Estimates for ideal, clean interfaces

Ta5N6(0001) (P63/mcm)/Ca(111) (Fm-3m) interface | surrogate r2SCAN+rVV10 | W_sep: 2.12 J m⁻²
Pm-3m Sc3InN(110) on Pnma GdScO3(100) | surrogate r2SCAN+rVV10 (remark: this method failed a lab check: work of separation) | W_sep: 1.89 J m⁻²
Ca2SiO4(100) (Pnma)/BaBr2(100) (Pnma) interface | surrogate r2SCAN+rVV10 | W_sep: 0.63 J m⁻²
Nb6C5(11-1) (C2/m)/Au(110) (Fm-3m) interface | surrogate r2SCAN+rVV10 | W_sep: 3.06 J m⁻²
MoO2(010) (P21/c)/CaSnO3(0001) (R-3) interface | surrogate r2SCAN+rVV10 (remark: this method failed a lab check: work of separation) | W_sep: 0.9 J m⁻²
CeO2(110) (Fm-3m)/BaB2Se6(001) (Cmce) interface | surrogate r2SCAN+rVV10 | W_sep: 0.4 J m⁻²
Ca(111) coating on VB(101) | surrogate r2SCAN+rVV10 (remark: this method has passed no lab check, and failed one on pairs that react) | W_sep: 2.39 J m⁻²
P-6m2 ZrTe(10-10) on Cmcm Hf3AlN(001) | surrogate r2SCAN+rVV10 | W_sep: 1.52 J m⁻²
Nb5Te4(110) (I4/m)/BaMg2Sb2(10-11) (P-3m1) interface | surrogate r2SCAN+rVV10 (remark: this method failed a lab check: work of separation) | W_sep: 0.41 J m⁻²
RhSi(110) (P213)/NdPdBi(100) (F-43m) interface | surrogate r2SCAN+rVV10 (remark: this method failed a lab check: work of separation) | W_sep: 2.02 J m⁻²
VN(100) (Fm-3m)/LuPd(110) (Pm-3m) interface | surrogate r2SCAN+rVV10 | W_sep: 2.18 J m⁻²
Gd2BiO2(001) (I4/mmm)/LaRh2(110) (Fd-3m) interface | surrogate r2SCAN+rVV10 | W_sep: 2.77 J m⁻²
NbSe3(001) (P21/m)/MgI2(0001) (P-3m1) interface | surrogate r2SCAN+rVV10 (remark: this method failed a lab check: work of separation) | W_sep: 0.21 J m⁻²
Fm-3m Ni(111) on F-43m SiGe(110) | surrogate r2SCAN+rVV10 (remark: this method failed a lab check: work of separation) | W_sep: 3.31 J m⁻²
F-43m GaN(111)B on R-3m B6As(0001) | surrogate r2SCAN+rVV10 | W_sep: 5.34 J m⁻²
Os(10-11) (P63/mmc)/WSe2(0001) (P63/mmc) interface | surrogate r2SCAN+rVV10 (remark: this method failed a lab check: work of separation) | W_sep: 1.26 J m⁻²